Estimated by a model fitted to DFT

Compound  Functional  Remark  Work of separation [J m-2]
B2 ErMg(100) deposited on L12 VRh3(100)  ML-r2SCAN+rVV10  -  4.33
cubic Mo3Si(100) deposited on orthorhombic NiGe(001)  ML-r2SCAN+rVV10  -  3.48
α-V2C(110) deposited on rhombohedral GaF3(01-12)  ML-r2SCAN+rVV10  this method failed a lab check: work of separation  2.59
CuAu(101) on a X1 oxyorthosilicate-type La2SiO5(−101) substrate  ML-r2SCAN+rVV10  this method failed a lab check: a work of adhesion's change between two substrates  0.93
zinc-blende BeTe(110) deposited on ferroelectric orthorhombic HfO2(110)  ML-r2SCAN+rVV10  -  0.86
α-Ti3AlC2(0001) deposited on tetragonal TeO2(100)  ML-r2SCAN+rVV10  this method failed a lab check: work of separation  6.12
Pm-3m Ti3AlC(111) on Fm-3m CaSe(100)  ML-r2SCAN+rVV10  this method failed a lab check: work of separation  1.11
P63/mmc Zr(0001) on Fm-3m Fe3Si(100)  ML-r2SCAN+rVV10  -  4.06
hexagonal ScB2(10-11) deposited on orthorhombic NiSi(001)  ML-r2SCAN+rVV10  -  2.89
monoclinic TaSb2(001) deposited on orthorhombic TiSi(210)  ML-r2SCAN+rVV10  -  2.74
hexagonal Co(10-10) deposited on cubic CuBr(111)A  ML-r2SCAN+rVV10  this method failed a lab check: work of separation  1.34
hexagonal Ta5N6(0001) deposited on monoclinic ZnSiO3(100)  ML-r2SCAN+rVV10  this method failed a lab check: work of separation  3.58
rhombohedral RbLuSe2(10-14) deposited on hexagonal SrIn2P2(10-10)  ML-r2SCAN+rVV10  -  0.52
hexagonal PtSb(10-11) deposited on InSe(0001) [P-6m2]  ML-r2SCAN+rVV10  this method failed a lab check: work of separation  0.52
C15 NdMg2(111) deposited on rhombohedral SmSI(0001)  ML-r2SCAN+rVV10  this method failed a lab check: work of separation  0.74
α2-Ti3Al(0001) deposited on rhombohedral Pt3Te4(0001)  ML-r2SCAN+rVV10  -  2.08
cubic PtSn2(110) deposited on trigonal CaMg2N2(0001)  ML-r2SCAN+rVV10  this method failed a lab check: work of separation  0.87
hexagonal Co(10-11) deposited on hexagonal WB2(10-12)  ML-r2SCAN+rVV10  -  4
tetragonal WSi2(101) deposited on rhombohedral RbTbSe2(10-14)  ML-r2SCAN+rVV10  this method failed a lab check: work of separation  0.82
hexagonal YGa2(10-11) deposited on body-centered tetragonal In(101)  ML-r2SCAN+rVV10  -  1.5
Ga(010) on Li-ended LiAlO2(101) (γ-LiAlO2 structure)  ML-r2SCAN+rVV10  this method failed a lab check: a work of adhesion's change between two substrates  0.64
Fd-3m LiGa(111) on I4/mmm Mn2Au(103)  ML-r2SCAN+rVV10  -  1.65
D03 LaMg3(100) deposited on orthorhombic GeAsSe(001)  ML-r2SCAN+rVV10  this method failed a lab check: work of separation  1.96
I4/m Ga2Te5(100) on P-3m1 MgBr2(0001)  ML-r2SCAN+rVV10  -  0.17